HfSiS/1L PdS₂
functional: ML-r2SCAN+rVV10 with HSE06 band edges
remark: this method failed a lab check
electron barrier: 0.8 eV

IrSbSe in P2₁3, N_Se
functional: ML-DFT-HSE06
remark: further charges may be stable
transition level above valence band (0/-1): 0.7 eV

Ba₄Ti₃ in Cmmm, (131) surface plane
functional: ML-r2SCAN+rVV10
work function: 2.6 eV

SeO₂ (selenium(IV) oxide) in Pa-3, V_O⁰, O-rich
functional: ML-DFT-r2SCAN
formation energy: 1.3 eV

Cmcm BaZnOS(010) on I-42d AlInSe2(110)
functional: ML-r2SCAN+rVV10 with HSE06 band edges
valence offset (film less substrate): -1.5 eV

tetragonal MoO₂(001)/CaHBr(001) interface
functional: ML-r2SCAN+rVV10 with HSE06 band edges
remark: this method failed a lab check
electron barrier: 1.5 eV

melt-quenched amorphous (La₂O₃)₀.₆₅(SiO₂)₀.₂₉₁(Y₂O₃)₀.₀₆
functional: ML-DFT-r2SCAN
remark: a learned potential made the glass
static dielectric constant: 22

Fe(110) on BaWO4(101) (scheelite structure)
functional: ML-r2SCAN+rVV10
remark: this method failed a lab check
work of separation: 0.7 J/m²